Learned estimates of DFT results for real and hypothetical materials

Crystal  Symmetry  Method  Formation energy with spin-orbit coupling [eV/atom]
CeThO4  P4/mmm  ML-r2SCAN meta-GGA  -3.77